| Compound | Space group | Case | Theory | Remark | Result |
|---|---|---|---|---|---|
| hexagonal WS$_2$ | P6$_3$/mmc | point defect N$_\text{S}$ | ML-hybrid DFT (HSE06) | further charges may be stable | (0/1-) thermodynamic transition level below the conduction band edge 1.40 eV |
| monoclinic BaBiMn$_2$O$_6$ | Cm | - | ML-r²SCAN+U | - | volume dependence of the magnetic moment, ∂ln m/∂ln V 0.34 |
| Sr2In3Ga3Ru4 | Pmm2 | - | ML-DFT (r2SCAN) | - | ε$_2$ at 0.75 eV excluding the intraband (Drude) term 39.8 |
| interface between Ni$_3$Sn$_4$ and BP (001) | - | - | ML-r²SCAN with HSE06 band edges | this method failed a lab check | hole barrier height 0.71 eV |
| monoclinic Cu$_3$Ga$_3$Te$_4$Se$_2$ | C2 | point defect Mg$_\text{Cu}$ | ML-r²SCAN+rVV10 with HSE06 band edges | further charges may be stable | (1+/0) thermodynamic transition level below the conduction band edge 0.00 eV |
| tetragonal V$_9$O$_{21}$(SbO$_4$) | I$\bar{4}$ | (120) face, from the bulk band edges | ML-hybrid DFT (HSE06) | - | CBM depth below vacuum 6.46 eV |
| rhombohedral Sr$_4$Te$_3$ | R$\bar{3}$m | - | ML-r²SCAN+rVV10 | - | ρ$_{0λ}$ product 171 ×10⁻¹⁶ Ω m² |
| ZrNiIr2 | R-3m | - | ML-DFT (r2SCAN) | - | μ_0M_s 0.042 T |
| triclinic O$_{10}$H$_{16}$MoN$_6$ | P$\bar{1}$ | - | ML-DFT (r2SCAN) | - | band gap E$_g$ neglecting spin-orbit coupling (r2SCAN) 3.88 eV |
| BaSrLaBiO6 | P-1 | - | ML-r²SCAN+rVV10 | - | E(VB) − E(VB−1) 0.004 eV |
| orthorhombic AcScO$_2$Te | Cmcm | - | ML-hybrid DFT (HSE06) | - | predicted direct band gap with SOC 2.15 eV |
| monoclinic Ba$_2$Ag$_2$Al$_3$ | C2/m | - | ML-DFT (r2SCAN) | - | ε$_2$ at 1.25 eV excluding the intraband (Drude) term 21.3 |
| hexagonal SrGa$_3$ | P6$_3$/mmc | - | ML-DFT (r2SCAN) | - | C13 27 GPa |
| La3Ni4Zn4 | Immm | neutral La vacancy | ML-DFT (r2SCAN) | - | vacancy-induced Δμ$_{tot}$ 0.002 Bohr magnetons |
| orthorhombic La$_5$ScAg$_6$ | Immm | - | ML-DFT (r2SCAN) | - | ρ$_{0λ}$ product 16.1 ×10⁻¹⁶ Ω m² |
| N9H4OF4 | P1 | - | ML-r²SCAN+rVV10 shifted to the HSE06 gap | - | birefringence at a wavelength of 589 nm 0.51 |
| YZnPd | C2/m | - | ML-DFT (r2SCAN) | - | ε$_2$ at 5 eV excluding the intraband (Drude) term 6.31 |
| Hg$_{0.375}$Cd$_{0.625}$S–In$_{0.9375}$Ga$_{0.0625}$As$_{0.5625}$P$_{0.4375}$ heterointerface (substrate: InP(001)) | - | - | ML-HSE06 + spin-orbit coupling | - | predicted E$_g$(Hg$_{0.375}$Cd$_{0.625}$S) 1.35 eV |
| monoclinic K$_5$Rb$_3$Mg$_3$In$_6$F$_{32}$ | P2$_1$ | - | ML-DFT (r2SCAN) | - | cohesive energy of the solid 4.23 eV per atom |
| MoCr3Pd12 | P4/mmm | - | ML-DFT (r2SCAN) | - | elastic modulus 184 GPa |
| (110) orthorhombic Ca$_3$ZnO$_4$ surface | Pmn2$_1$ | - | ML-DFT (r2SCAN) | - | predicted surface bandgap E$_g$ 2.67 eV |
| hexagonal CaAg$_2$ | P6/mmm | - | ML-DFT (r2SCAN) | - | ε$_2$ at 1.5 eV excluding the intraband (Drude) term 14.3 |
| C5H6TaO7V3 | P21 | - | ML-r²SCAN+rVV10 | - | Debye characteristic temperature 341 K |
| monoclinic Ra$_5$Ga$_5$Si$_2$Ge$_3$H$_5$ | Pm | - | ML-DFT (r2SCAN) | - | Debye temperature θ$_D$ from the average phonon frequency 636 K |
| monoclinic Mg$_2$Mn$_6$Sn | C2/m | - | ML-DFT (r2SCAN) | - | formation energy with SOC 0.01 eV per atom |
| cubic HfCu$_5$ | F$\bar{4}$3m | - | ML-DFT (r2SCAN) | - | site magnetic moment (max.) 0.180 Bohr magnetons |
| InMgZrCu | P4mm | - | ML-DFT (r2SCAN) | - | width of the hyperbolic frequency range 0.000 eV |
| orthorhombic WMo$_2$Ru$_5$ | Fmm2 | - | ML-DFT (r2SCAN) | - | reflectance at a wavelength of 550 nm 63.8 % |
| Ga$_4$GeO$_8$ (20$\bar{1}$) [C2/m]/LiC (112) [Immm] stack | - | - | ML-r²SCAN+rVV10 | - | shortest interatomic distance across the interface 1.82 angstrom |
| non-crystalline Al–Zr–Nb–O (15.5 at.% Al, 15.5 at.% Zr, 4.2 at.% Nb and 64.8 at.% O) | - | - | ML-r²SCAN+rVV10 | a learned potential made the glass | average cation coordination number 5.64 |
| orthorhombic Mn$_7$Ni$_{17}$P$_9$ | Pmc2$_1$ | - | ML-DFT (r2SCAN) | - | ħω_p (max) 2.28 eV |
| monoclinic C$_{13}$H$_{14}$N$_2$O$_4$S$_2$ | P2$_1$ | - | ML-DFT (r2SCAN) | - | E$_{ZPE}$ 202 meV atom⁻¹ |